Estimated by a model fitted to DFT

[ML-estimated r2SCAN+rVV10] β′-TaRu(110) on monoclinic Nb2Se3(10-1): work of separation = 1.88 J/m²
[ML-estimated r2SCAN+rVV10] Ta(110) in contact with SrF2(110) (remark: this method failed a lab check: a work of adhesion's change between two substrates): work of separation = 0.75 J/m²
[ML-estimated r2SCAN+rVV10] monoclinic CoGe(001) on orthorhombic OsAs2(010) (remark: this method failed a lab check: work of separation): work of separation = 2.72 J/m²
[ML-estimated r2SCAN+rVV10] fcc Pd(110) on monoclinic Nb2Se(100): work of separation = 3.05 J/m²
[ML-estimated r2SCAN+rVV10] hexagonal TiSe(10-10) on ferroelectric orthorhombic HfO2(110) (remark: this method failed a lab check: work of separation): work of separation = 0.88 J/m²
[ML-estimated r2SCAN+rVV10] bcc Ta(110) on rhombohedral GeTe(11-20) (remark: this method failed a lab check: work of separation): work of separation = 2.66 J/m²
[ML-estimated r2SCAN+rVV10] hexagonal WSe2(0001) on orthorhombic BaSi2O5(100): work of separation = 0.26 J/m²
[ML-estimated r2SCAN+rVV10] trigonal Sb2Te(0001) on hexagonal Tc(10-10): work of separation = 2.33 J/m²
[ML-estimated r2SCAN+rVV10] cubic SrPd2(111) on cubic SrTl(111): work of separation = 1.92 J/m²
[ML-estimated r2SCAN+rVV10] I4/mmm Ba4As2O(110) on I-42m Cu2CdSnTe4(101): work of separation = 1.1 J/m²
[ML-estimated r2SCAN+rVV10] P6/mmm LaGa2(0001) on F-43m GaP(111)B (remark: this method failed a lab check: work of separation): work of separation = 2.46 J/m²
[ML-estimated r2SCAN+rVV10] C2/m Nb2Se(100) on R-3m YOF(0001) (remark: this method failed a lab check: work of separation): work of separation = 0.53 J/m²
[ML-estimated r2SCAN+rVV10] hexagonal K3Bi(0001) on 4H-CdBr2(0001): work of separation = 0.29 J/m²
[ML-estimated r2SCAN+rVV10] rhombohedral PdCoO2(01-12) on tetragonal Co2B(101): work of separation = 2.71 J/m²
[ML-estimated r2SCAN+rVV10] Pt(001) in contact with CaCO3(10−14) (remark: this method failed a lab check: a work of adhesion's change between two substrates): work of separation = 0.78 J/m²
[ML-estimated r2SCAN+rVV10] tetragonal SrGa4(112) on antiperovskite Na3OCl(100) (remark: this method failed a lab check: work of separation): work of separation = 1.25 J/m²
[ML-estimated r2SCAN+rVV10] Pm-3m HoRh(100) on P63/mcm Ta5N6(10-10): work of separation = 4.2 J/m²
[ML-estimated r2SCAN+rVV10] La(111) in contact with Zr-terminated SrZrO3(010) (remark: this method failed a lab check: a work of adhesion's change between two substrates): work of separation = 1.85 J/m²
[ML-estimated r2SCAN+rVV10] orthorhombic BaI2(001) on trigonal SrGeTeO6(0001): work of separation = 1.16 J/m²
[ML-estimated r2SCAN+rVV10] CsCl-type YbIn(110) on TiSi2(010) (Cmcm): work of separation = 2.39 J/m²
[ML-estimated r2SCAN+rVV10] cubic FeRh(110) on tetragonal CoPt(100): work of separation = 4.7 J/m²
[ML-estimated r2SCAN+rVV10] monoclinic BaBiO3(001) on hexagonal AlN(0001)A: work of separation = 2.45 J/m²
[ML-estimated r2SCAN+rVV10] hexagonal Tc(0001) on fcc Al(111): work of separation = 4.79 J/m²
[ML-estimated r2SCAN+rVV10] Im-3m Nb(100) on Pnma NiSi(011): work of separation = 4.32 J/m²